Approximate values: calculated results with some random noise added.

In approximate r2SCAN+rVV10 with HSE06 band edges, the conduction band discontinuity ΔEc (positive if higher in the film) associated with a spinel zinc thioaluminate (100)/sillenite Bi12GeO20(100) heterostructure is about 1.16 eV.
Turning to a tetragonal barium titanate (110)/fluorite calcium fluoride (110) heterostructure, the approximate r2SCAN+rVV10 with HSE06 band edges conduction band discontinuity ΔEc (positive if higher in the film) amounts to -3.2 eV.
We report the approximate r2SCAN+rVV10 with HSE06 band edges conduction band discontinuity ΔEc (positive if higher in the film) for a perovskite gadolinium scandate (100)/orthorhombic bismuth sulfide (100) heterostructure (remark: 4f levels left out) as 3.32 eV.
For an orthorhombic barium cerate (010)/cubic lead selenide (100) heterostructure, approximate r2SCAN+rVV10 with HSE06 band edges gives the conduction band discontinuity ΔEc (positive if higher in the film) as about 1.11 eV.
Approximate r2SCAN+rVV10 with HSE06 band edges conduction band discontinuity ΔEc (positive if higher in the film) for a cubic copper niobium selenide (110)/cubic cadmium sulfide (110) heterostructure: about 0.82 eV.
For a monoclinic bismuth vanadate (010)/ferroelectric orthorhombic hafnium oxide (100) heterostructure, the approximate r2SCAN+rVV10 with HSE06 band edges conduction band discontinuity ΔEc (positive if higher in the film) is about -1.90 eV.
The entry for a rock-salt lutetium nitride (100)/orthorhombic zinc germanium nitride (010) heterostructure records the approximate r2SCAN+rVV10 with HSE06 band edges conduction band discontinuity ΔEc (positive if higher in the film) as -1.0 eV.
In the case of F-43m BeTe(110) on P31c Si3N4(10-10), the conduction band discontinuity ΔEc (positive if higher in the film) from approximate r2SCAN+rVV10 with HSE06 band edges is about -0.3 eV.
For a rhombohedral molybdenum disulfide (0001)/tetragonal Ca4Sb2O(001) heterostructure, approximate r2SCAN+rVV10 with HSE06 band edges gives the conduction band discontinuity ΔEc (positive if higher in the film) as -0.88 eV.
Result for an anti-Ruddlesden-Popper Ca4P2O(001)/orthorhombic dicalcium stannide (100) heterostructure, approximate r2SCAN+rVV10 with HSE06 band edges level, conduction band discontinuity ΔEc (positive if higher in the film): 0.20 eV.
We consider Pnma YF3(010) on I4/mmm Na4OI2(001), for which the approximate r2SCAN+rVV10 with HSE06 band edges conduction band discontinuity ΔEc (positive if higher in the film) is about 1.2 eV.
Within approximate r2SCAN+rVV10 with HSE06 band edges, the conduction band discontinuity ΔEc (positive if higher in the film) for an orthorhombic Rb2P3(111)/rhombohedral germanium telluride (11-20) heterostructure comes to 0.27 eV.
For an α-CdP2(100)/hexagonal beryllium oxide (10-10) heterostructure, the conduction band discontinuity ΔEc (positive if higher in the film) expected from approximate r2SCAN+rVV10 with HSE06 band edges is -4.25 eV.
[approximate r2SCAN+rVV10 with HSE06 band edges] The conduction band discontinuity ΔEc (positive if higher in the film) for a cubic yttrium nitride (100)/orthorhombic Na2PtO2(001) heterostructure is about -0.59 eV.
The approximate r2SCAN+rVV10 with HSE06 band edges prediction for the conduction band discontinuity ΔEc (positive if higher in the film) of Fm-3m MgO(100) on Pnma SrY2O4(100) is 1.00 eV.
What does approximate r2SCAN+rVV10 with HSE06 band edges give for the conduction band discontinuity ΔEc (positive if higher in the film) of a tetragonal magnesium fluoride (110)/trigonal AgScSe2(10-10) heterostructure? about 1.6 eV.
Method: approximate r2SCAN+rVV10 with HSE06 band edges; property: conduction band discontinuity ΔEc (positive if higher in the film); structure: a tetragonal tellurium dioxide (110)/trigonal SrMg2As2(0001) heterostructure; value: 0.0 eV.
